Neural-network predictions (not calculations):

amorphous gallium-silicon-selenium (5 at.% Ga, 10 at.% Si and 85 at.% Se) by an ML model of a learned potential → density 3.86 g/cm³
YBiO3 (Pnma), (001) surface, from the bulk band edges by ML-DFT (r2SCAN) → ionization potential 4.85 eV
orthorhombic InGa2As3 (Imm2, No. 44) by ML-hybrid DFT (HSE06) → predicted band gap 0.94 eV
hexagonal Ac4In20Cu7Te (P-6, No. 174) by ML-DFT (r2SCAN) → formation energy -0.34 eV/atom